Values estimated by a neural network for real and hypothetical materials (not first-principles results).

Al$_7$Ni$_{16}$Zr$_6$ [Fm$\bar{3}$m] by ML-r2SCAN meta-GGA → bulk modulus 171 GPa
Cs$_3$F$_8$K$_5$ [R$\bar{3}$m] by ML-r2SCAN+rVV10 → effective mass of electrons 0.49 m_0